Sr3In2(AsF4)4 (space group P21/c) was studied in ML-HSE06, where its enthalpy of formation equals -2.70 eV atom⁻¹. CdHf5N2 (space group P-4m2) was studied in ML-r2SCAN+rVV10, where its enthalpy of formation equals -1.00 eV atom⁻¹.